Estimated by a model fitted to DFT

We ran estimated r2SCAN+rVV10 on Pnma NiSi(111) on P63/mmc Ho(0001) and found that its work of separation is 3.74 J/m².
When Im-3m Li(111) on P-3m1 CaCd2P2(10-11) is calculated with estimated r2SCAN+rVV10 (remark: this method failed a lab check: work of separation), the work of separation is 1.29 J/m².